Surrogate-model predictions

estimated HSE06 gives a Cu-for-Hf substitution neighboring a Ti-for-Hf substitution in monoclinic HfO2 an Eb for Cu_Hf^{•} + Ti_Hf^{×} ⇌ (Cu_Hf–Ti_Hf)^{•} (> 0 is attractive) of 0.29 eV.